Gd6Al2GeS14 (P3), neutral Al vacancy, Al-rich; ML-r2SCAN+rVV10; formation enthalpy: 5.72 eV
In2Ag (P31m), neutral In vacancy, In-rich; ML-r2SCAN+rVV10; formation enthalpy: 0.41 eV
TiZr3N4 (R-3m), neutral N vacancy, N-rich; ML-DFT (r2SCAN); formation enthalpy: 3.23 eV
Cs2W3I9 (C2/m), neutral Cs vacancy, Cs-rich; ML-r2SCAN+rVV10; formation enthalpy: 4.02 eV